# Values estimated by a neural network for materials that may not exist (not calculations)

Formula, Space group, Functional, Hole mass (along c) [m_e]
Rb7BaV3Fe7O22, Cc, ML-r2SCAN+U, 15
LiY3In5I15, R-3, ML-r2SCAN+rVV10, 2.2
SrSbCuTeSe2, Cmcm, ML-r2SCAN+rVV10, 1.9
RbK2YV2O8, P-3m1, ML-DFT-r2SCAN, 4
β-manganese(II) tetraborate, -, ML-r2SCAN+U, 9
NaScP2O7, P21, ML-DFT-r2SCAN, 7
Y2MgGa4Te8S2, I-42d, ML-r2SCAN+rVV10, 2.5
MnB2Sb2(PO4)6, R-3, ML-r2SCAN+U, 10
Ba2YAlO5, P21/m, ML-r2SCAN+rVV10, 4
Ba2ThF8, I4/mmm, ML-DFT-r2SCAN, 8
C10H22Cl4N2Ca, P21/c, ML-r2SCAN+rVV10, 6
Ag3TlF6, R-3c, ML-DFT-r2SCAN, 10
K2NO3F, P321, ML-DFT-r2SCAN, 13
AgTl2CuS2, Ibam, ML-r2SCAN+rVV10, 0.8
Ag2Cd3P10, R3m, ML-DFT-r2SCAN, 0.6
TlPdF4, C2/c, ML-DFT-r2SCAN, 1.8